Estimates, from a fitted model

Columns: ML-estimated formation enthalpy [eV/atom]; ML-estimated shear modulus [gigapascals]
BiS0.83Se0.17I (Pnma): -0.39, 12.3
P3Ta: -0.58, 95
EuI3: -1.50, 8.4
Fe5O8: -1.70, 83
LuZn3: -0.37, 45.2
Ca7Cl3: -1.30, 13.4
CeMo2: 0.00, 33.0
AgInSO: -0.89, 26.7
NaAlBr4: -1.57, 4.99
Tb2Pd2O7 (Fd-3m): -2.14, 92
TiBr11: -0.62, 4.22
Rb4V2Co3Se10: -0.89, 9.7
Rh2TiHg: -0.58, 70
ZnP3: -0.26, 42.7
Ag5Rh3F14: -1.49, 14.6
PrFe10V2: -0.05, 62
GdCd3: -0.32, 25.0
Sn3P4: -0.15, 31.4
BrFe3O4: -1.50, 31.3
P2S3: -0.25, 11.0
BiS0.33Se0.67I: -0.37, 11.9
IF3: -1.33, 8.9
LiEu3Br3NO6: -2.34, 23.3
YIn5: -0.33, 20.4
K5Al3F14: -3.60, 18.5
Cs2ZrC6Br6Cl6: -0.82, 4.53
Ge2H2S3: -0.23, 8.9
KScW3O8: -2.47, 77
TlDyS2: -1.66, 26.9
ZrCl2.91F0.09: -2.05, 10.5
Br21C3LuN13V9: -0.65, 8.0
SrCl: -2.07, 14.8